Estimates from a network trained on simulations for known or invented materials (not simulated directly).

[ML-r2SCAN+rVV10 with HSE06 band edges] Pm-3n Nb3Te(110) on Fm-3m NdN(100) (remark: this method failed a lab check; 4f levels left out): Schottky barrier height for electrons = -0.44 eV
[ML-DD-r2SCANH with spin-orbit coupling] Ag8Ga7BSe8S8 (space group P1): estimated bandgap energy = 2.12 eV
[ML-HSEsol] cesium terbium oxide CsTbO2 (space group P63/mmc) (remark: without LO-TO splitting): highest Γ-point phonon frequency = 500 1/cm
[ML-r2SCAN+U] silver iron vanadium fluoride Ag2FeVF8 (space group P2/m): estimated bandgap energy = 0.96 eV
[ML-r2SCAN meta-GGA] Ag3Sb3SnS8 (space group R-3m): enthalpy of formation = -0.26 eV/atom
[ML-r2SCAN+rVV10] RbReOBr4 (space group C2/m): enthalpy of formation = -1.17 eV/atom
[ML-r2SCAN meta-GGA] crystalline CdTi on an a-Al2O3 substrate, interfacial oxygen 2 nm⁻² (remark: a learned potential made the glass; this method failed a lab check): WF_eff = 3.82 eV
[ML-r2SCAN meta-GGA] Au2NiCo (space group R-3m): plasma frequency ω_p = 6.18 eV
[ML-r2SCAN+rVV10] a-Sn0.67W0.18Al0.15Ox (remark: a learned potential made the glass): formation energy per atom (E_form) = -2.01 eV/atom
[ML-r2SCAN meta-GGA] Zr16Sn3WO40 (space group P1): shear modulus G = 86 GPa
[ML-r2SCAN+rVV10] amorphous N59Mg41 oxide (remark: a learned potential made the glass): formation energy per atom (E_form) = -1.79 eV/atom
[ML-r2SCAN meta-GGA] Ca5SrMg2Si4O16 (space group P2), (101) surface: surface energy per unit area = 1.21 J/m^2